Estimated by a model fitted to DFT

1. YGe(111) [Cmcm]/Ir(111) [Fm$\bar{3}$m] stack: ML-r2SCAN+rVV10 separation work 3.84 J m⁻²
2. Pt$_{2}$B(10$\bar{1}$0) [P6$_{3}$/mmc]/FeP$_{2}$(001) [Pnnm] stack: ML-r2SCAN+rVV10 (remark: this method failed a lab check: work of separation) separation work 3.1 J m⁻²
3. P63/mmc WSe2(0001) on P-3m1 MgBe2N2(0001): ML-r2SCAN+rVV10 separation work 0.33 J m⁻²
4. MoP(10$\bar{1}$0) [P$\bar{6}$m2]/MnPt(110) [P4/mmm] stack: ML-r2SCAN+rVV10 separation work 3.12 J m⁻²
5. Pnma NiSi(111) on R-3m Ti5Al2C3(0001): ML-r2SCAN+rVV10 separation work 4.42 J m⁻²
6. Na(110) [Im$\bar{3}$m]/Nb$_{3}$Ge(110) [Pm$\bar{3}$n] stack: ML-r2SCAN+rVV10 separation work 1.4 J m⁻²
7. P4/mmm MnPt(001) on Pm-3m Ba3SnO(100): ML-r2SCAN+rVV10 separation work 1.88 J m⁻²
8. Al(100) [Fm$\bar{3}$m]/DyCl$_{3}$(010) [Cmcm] stack: ML-r2SCAN+rVV10 (remark: this method failed a lab check: work of separation) separation work 0.31 J m⁻²
9. NbN(10$\bar{1}$1) [P$\bar{6}$m2]/CoSn$_{2}$(100) [I4/mcm] stack: ML-r2SCAN+rVV10 separation work 2.53 J m⁻²
10. TiRe(100) [Pm$\bar{3}$m]/Sb$_{2}$Te$_{3}$(0001) [R$\bar{3}$m] stack: ML-r2SCAN+rVV10 (remark: this method failed a lab check: work of separation) separation work 2.46 J m⁻²
11. TaRu(110) [P4/mmm]/Sr$_{2}$Ru$_{3}$O$_{10}$(10$\bar{1}$) [C2/m] stack: ML-r2SCAN+rVV10 separation work 5.15 J m⁻²
12. P6222 NbSi2(0001) on P3121 AlPO4(0001): ML-r2SCAN+rVV10 (remark: this method failed a lab check: work of separation) separation work 1.72 J m⁻²
13. LaPb$_{3}$(110) [Pm$\bar{3}$m]/BaNb$_{7}$O$_{9}$(001) [P4/mmm] stack: ML-r2SCAN+rVV10 separation work 1.36 J m⁻²
14. LaSe(100) [Fm$\bar{3}$m]/BaCu$_{2}$Se$_{2}$(100) [Pnma] stack: ML-r2SCAN+rVV10 (remark: this method failed a lab check: work of separation) separation work 1.35 J m⁻²
15. Al(100) [Fm$\bar{3}$m]/FeNi$_{3}$(100) [Pm$\bar{3}$m] stack: ML-r2SCAN+rVV10 separation work 4.63 J m⁻²
16. NiGe(001) [Pnma]/Li$_{3}$Sb(100) [Fm$\bar{3}$m] stack: ML-r2SCAN+rVV10 (remark: this method failed a lab check: work of separation) separation work 1.35 J m⁻²